Machine-learning estimates, not calculations

{"compound": "monoclinic HfO2", "system": "Pd diffusing interstitially, 4+ charge state", "method": "ML-estimated DFT-HSE06", "migration barrier [eV]": 3.63}